Surrogate-model predictions for real and hypothetical materials.

Gd4PCl5 (P1, No. 1) / ML-r2SCAN+rVV10 / hole density-of-states effective mass: 3.03 m₀
Nd3MgCrS7 (P6_3, No. 173), at a temperature of 300 K / ML-DFT-r2SCAN / tunnelling contribution as a percentage of thermal conductivity: 9.8
Hf2MnCa (P4/mmm, No. 123) / ML-DFT-r2SCAN / cohesive energy: 4.35 eV per atom
ordered Ca2.5Sr0.5Bi2 (P4/mmm, No. 123) / ML-DFT-r2SCAN / reflectivity for light of wavelength 633 nm: 37.9 %
Ni13In4Sb2Si2O28 (P-1) / ML-r2SCAN+U / modulus of elasticity in tension: 197 GPa
Rb2NaVO4 (P2_13, No. 198) / ML-DFT-r2SCAN / cohesive energy: 4.65 eV per atom
MgGa2Se4 (I-4), at 300 K / ML-r2SCAN+rVV10 / phonon thermal conductivity for a grain size of 100 nm: 3.68 W/(m K)
SrMg2Nb2O8 (C2/c) / ML-r2SCAN shifted to the HSE06 gap / direct absorption edge (α = 1 μm⁻¹): 5.98 eV